Learned estimates of DFT results (not simulated directly).

* TaHfSbAs in P-6m2: ML-r²SCAN ρ_calc 11.3 g/cc
* NaHfZr3As2Te4 in Pm: ML-r²SCAN ρ_calc 6.52 g/cc
* WFeCaAg in F-43m: ML-r²SCAN ρ_calc 8.63 g/cc
* VNiMg30O32 in P4/mmm: ML-r2SCAN+U ρ_calc 3.77 g/cc
* Au4Ag40In7Mg in P-42m: ML-r²SCAN ρ_calc 10.6 g/cc
* Ce4Si2IF4 in C2/m: ML-r2SCAN+rVV10 ρ_calc 5.59 g/cc
* Mn4N3 in P21: ML-r²SCAN ρ_calc 5.84 g/cc
* CuCo2Sc3 in P4/mmm: ML-r²SCAN ρ_calc 5.49 g/cc
* Pd3Al3Pa2NpO18 in P312: ML-r²SCAN ρ_calc 7.41 g/cc
* Ca2Ru2GeSi in P4mm: ML-r²SCAN ρ_calc 5.28 g/cc
* Nb2CuGe5Mo4C3 in I-4m2: ML-r²SCAN ρ_calc 8.39 g/cc
* BiAlK in Immm: ML-r²SCAN ρ_calc 4.29 g/cc